Compound, Symmetry, System, Functional, Remark, Result
amorphous AgSe (atomic ratio Ag:Se = 5:95), -, -, ML-r2SCAN+rVV10, a learned potential made the glass, formation energy E_f 0.10 eV atom⁻¹
Sr9Sc3Al6Ga5 (110), "C2221, #20", -, ML-r2SCAN meta-GGA, -, γ_surf 0.76 J m-2
GaN/Al0.9375In0.0625N heterostructure on a (0001) In0.0625Ga0.9375N substrate, -, -, ML-HSE06 + spin-orbit coupling, this method failed a lab check, conduction-band edge of In0.0625Al0.9375N above that of GaN 0.98 eV
W2Se3O, "P3m1, #156", "nitrogen dopant on an oxygen site (N_{O}), in the growth that favours it most", ML-r2SCAN+rVV10 with HSE06 band edges, further charges may be stable, defect formation energy with EF halfway between the VBM and CBM 0.56 eV
Ti/InAlAs2(001) Schottky contact, -, -, ML-r2SCAN meta-GGA, -, interface energy -0.72 J m-2
Ba7RhAu3, "Cm, #8", -, ML-r2SCAN meta-GGA, -, bulk modulus 16.8 GPa
GeAgVO4, Pnma, "(010) surface, from the bulk band edges", ML-r2SCAN meta-GGA, -, IP 5.55 eV
Ga0.375In0.625As/Al0.9375Ga0.0625As0.0625Sb0.9375 heterostructure on a (110) InP substrate, -, -, ML-HSE06 + spin-orbit coupling, this method failed a lab check, conduction-band edge of Al0.9375Ga0.0625As0.0625Sb0.9375 above that of In0.625Ga0.375As 0.80 eV